Surrogate-model predictions

Calculations on a TaN(100) (Fm3̄m)/Dy(0001) (P6₃/mmc) junction with ML-r²SCAN+rVV10 yield an ideal work of separation of 2.84 J/m².
With ML-r²SCAN+rVV10, we obtain for a Mo(100) (Im3̄m)/TaSi₂(101̄0) (P6₄22) junction an ideal work of separation of 5.05 J/m².
Calculations on a Ta₂Ni(110) (I4/mcm)/BaAg₅(101̄0) (P6/mmm) junction with ML-r²SCAN+rVV10 yield an ideal work of separation of 2.87 J/m².
Calculations on a SeO₂(100) (P4₂/mbc)/AlPO₄(0001) (P3₁21) junction with ML-r²SCAN+rVV10 yield an ideal work of separation of 1.09 J/m².
With ML-r²SCAN+rVV10, we obtain for P63/mmc Tm(0001) on P63/mmc Sr(0001) an ideal work of separation of 1.5 J/m².
Calculations on a Sn(100) (I4₁/amd)/SrTe(100) (Fm3̄m) junction with ML-r²SCAN+rVV10 (remark: this method failed a lab check: work of separation) yield an ideal work of separation of 0.48 J/m².
Calculations on an Ir₃Si₄(100) (Pnma)/ZnSnP₂(100) (I4̄2d) junction with ML-r²SCAN+rVV10 (remark: this method failed a lab check: work of separation) yield an ideal work of separation of 1.86 J/m².
Calculations on a Co₂MnSn(100) (Fm3̄m)/Ba₂ZrO₄(001) (I4/mmm) junction with ML-r²SCAN+rVV10 (remark: this method failed a lab check: work of separation) yield an ideal work of separation of 1.51 J/m².
With ML-r²SCAN+rVV10, we obtain for a Nb₄N₅(100) (I4/m)/Mo(110) (Im3̄m) junction an ideal work of separation of 3.21 J/m².
With ML-r²SCAN+rVV10, we obtain for a Mo(100) (Im3̄m)/Y₂C(0001) (R3̄m) junction an ideal work of separation of 2.83 J/m².
Calculations on a CuTe(001) (Pmmn)/YSi(010) (Cmcm) junction with ML-r²SCAN+rVV10 yield an ideal work of separation of 1.3 J/m².
With ML-r²SCAN+rVV10, we obtain for Fm-3m Ag(111) on Fm-3m Ca(111) an ideal work of separation of 1.87 J/m².
Calculations on Pnma TiSi(210) on P4/mbm Hf3Ge2(110) with ML-r²SCAN+rVV10 yield an ideal work of separation of 3.15 J/m².
With ML-r²SCAN+rVV10, we obtain for a Cr(100) (Im3̄m)/LaInO₃(110) (Pnma) junction (remark: this method failed a lab check: work of separation) an ideal work of separation of 1.96 J/m².
With ML-r²SCAN+rVV10, we obtain for a Cu₃Al(001) (Pmmn)/MgCu₂(111) (Fd3̄m) junction an ideal work of separation of 3.27 J/m².
Calculations on an In(101) (I4/mmm)/Ti₄O₅(101) (I4/m) junction with ML-r²SCAN+rVV10 yield an ideal work of separation of 2.25 J/m².
Calculations on a ThRh₃(110) (Pm3̄m)/LaInO₃(001) (Pnma) junction with ML-r²SCAN+rVV10 (remark: this method failed a lab check: work of separation) yield an ideal work of separation of 2.59 J/m².
Calculations on P-6m2 WC(10-11) on I-43d Cu15Si4(110) with ML-r²SCAN+rVV10 yield an ideal work of separation of 3.92 J/m².
With ML-r²SCAN+rVV10, we obtain for Pm-3m ZrRu(111) on P4/mmm TiAl(110) an ideal work of separation of 4.02 J/m².
With ML-r²SCAN+rVV10, we obtain for a NbAs(001) (I4₁md)/Mg₂Sn(111) (Fm3̄m) junction (remark: this method failed a lab check: work of separation) an ideal work of separation of 2.18 J/m².
With ML-r²SCAN+rVV10, we obtain for a CuSe₂(010) (Pnnm)/Ru₅Si₃(010) (Pbam) junction an ideal work of separation of 2.23 J/m².
Calculations on an Au(110) (Fm3̄m)/CdAs₂O₆(101̄0) (P3̄1m) junction with ML-r²SCAN+rVV10 (remark: this method failed a lab check: work of separation) yield an ideal work of separation of 0.89 J/m².
Calculations on a MgCu₂(100) (Fd3̄m)/NaI(110) (Fm3̄m) junction with ML-r²SCAN+rVV10 (remark: this method failed a lab check: work of separation) yield an ideal work of separation of 0.53 J/m².
With ML-r²SCAN+rVV10, we obtain for a BaMoO₃(100) (Pm3̄m)/MgGeAs₂(001) (I4̄2d) junction (remark: this method failed a lab check: work of separation) an ideal work of separation of 1.71 J/m².
With ML-r²SCAN+rVV10, we obtain for a KBr(100) (Fm3̄m)/BaTe(100) (Fm3̄m) junction an ideal work of separation of 0.22 J/m².
Calculations on a FePt(101) (P4/mmm)/RuAl(100) (Pm3̄m) junction with ML-r²SCAN+rVV10 yield an ideal work of separation of 4.13 J/m².
Calculations on a LaPt₂(110) (Fd3̄m)/Ba₃V₂O₈(011̄2) (R3̄m) junction with ML-r²SCAN+rVV10 (remark: this method failed a lab check: work of separation) yield an ideal work of separation of 1.32 J/m².
Calculations on I4/mcm Co2B(110) on P6/mmm YSi2(10-10) with ML-r²SCAN+rVV10 yield an ideal work of separation of 4.46 J/m².
With ML-r²SCAN+rVV10, we obtain for a Ni₂Si(001) (Pnma)/Co₂B(110) (I4/mcm) junction an ideal work of separation of 4.95 J/m².
Calculations on a HoMg(100) (Pm3̄m)/HfB₁₂(110) (Fm3̄m) junction with ML-r²SCAN+rVV10 yield an ideal work of separation of 4.28 J/m².
Calculations on a HfN(100) (Fm3̄m)/SbI₃(101̄1) (R3̄) junction with ML-r²SCAN+rVV10 (remark: this method failed a lab check: work of separation) yield an ideal work of separation of 1.24 J/m².
With ML-r²SCAN+rVV10, we obtain for P63/mmc Ti2GaN(10-10) on Pmmn CuTe(001) an ideal work of separation of 0.78 J/m².